These calculated values have been blurred a little, so none is exact

monoclinic HfO2 in P21/c, S on O's site next to a vacancy of O; approximate HSE (remark: S_O–v_O(+8) is lower with its parts further apart; S_O–v_O(+8) has rearranged away from the named sites; S_O–v_O(+8) may not be converged; S_O–v_O(+6) is lower with its parts further apart; S_O–v_O(+6) has rearranged away from the named sites; S_O–v_O(+6) may not be converged; the host may rearrange around S_O–v_O(+6); the host may rearrange around S_O–v_O(+8); a level of S_O–v_O may be missing); (8+/6+) transition level below the conduction band: 4.59 eV